Machine-learning estimates, not calculations

compound; space group; case; method; remark; result
wurtzite gallium mononitride; -; Ti_Ga–P_N center; surrogate HSE06; -; pairing energy (positive = bound) for neutral defects 0.19 eV
alpha-germanium; -; Clᵢ–Mo_Ge center; ML-predicted HSE06; -; pairing energy (positive = bound) for Mo_Ge (q = 0) + Clᵢ (q = +1) ⇌ (Mo_Ge-Clᵢ) (q = +1) 0.97 eV
ZrSiO4; I41/amd; As migration by the interstitial mechanism, zircon-type, charge -1; surrogate r²SCAN; -; migration barrier 0.55 eV
wurtzite beryllium monoxide; P6₃mc, hexagonal; Feᵢ–W_Be center; ML-HSE06; shallow levels aren't counted; (0/-) level relative to the valence band maximum 7.6 eV
HfO2; Pca21; La on Hf's site next to W on Hf's site; ML-estimated HSE06; shallow levels aren't counted; (5-/7-) level relative to the valence band maximum 5.92 eV
zinc-blende CdTe; F-43m; P on Te's site next to Sc on Cd's site; ML-predicted HSE06; -; pairing energy (positive = bound) for P_Te (q = -1) + Sc_Cd (q = +1) ⇌ (P_Te-Sc_Cd) (q = 0) 0.5 eV
wurtzite aluminium nitride; -; Clᵢ–Beᵢ center; ML-predicted HSE06; -; pairing energy (positive = bound) for Beᵢ (q = +2) + Clᵢ (q = 0) ⇌ (Beᵢ-Clᵢ) (q = +2) 0.63 eV
β-carborundum; -; Nᵢ–Al_Si center; estimated HSE06; -; pairing energy (positive = bound) for Al_Si (q = -1) + Nᵢ (q = +1) ⇌ (Al_Si-Nᵢ) (q = 0) 1.05 eV
ZnTe; F-43m; Si migration by the vacancy mechanism, zinc-blende, on Zn's site, paired with a vacancy of Zn, charge -2; ML-r²SCAN; -; migration barrier 1.64 eV
zinc blende boron monoarsenide; -; Feᵢ–As_B center; ML-estimated HSE06; -; pairing energy (positive = bound) for As_B (q = +1) + Feᵢ (q = +1) ⇌ (As_B-Feᵢ) (q = +2) 0.19 eV
cubic gallium monoarsenide; -; P_Ga–Ga_As center; ML-HSE06; -; pairing energy (positive = bound) for EF at the VBM 0.93 eV
tetragonal hafnium(IV) silicate (HfSiO₄); I4₁/amd, tetragonal; Nᵢ–Re_Si center; estimated HSE06; -; pairing energy (positive = bound) for neutral defects 2.87 eV
wurtzite zinc monoxide; P6₃mc, hexagonal; Beᵢ–Sn_Zn center; estimated HSE06; shallow levels aren't counted; (4+/2+) level's depth below the conduction band minimum 1.02 eV
GaSb; F-43m; Br migration by the interstitial mechanism, zinc-blende, charge -1; ML-predicted r²SCAN; -; migration barrier 1.03 eV
monoclinic gallia; -; Clᵢ–Ca_Ga center; ML-predicted HSE06; -; pairing energy (positive = bound) for Ca_Ga (q = +1) + Clᵢ (q = +1) ⇌ (Ca_Ga-Clᵢ) (q = +2) 0.57 eV
cubic Y2O3; Ia-3; Al on Y's site next to Be on Y's site; ML-HSE06; -; pairing energy (positive = bound) for Al_Y (q = 0) + Be_Y (q = +1) ⇌ (Al_Y-Be_Y) (q = +1) 1.02 eV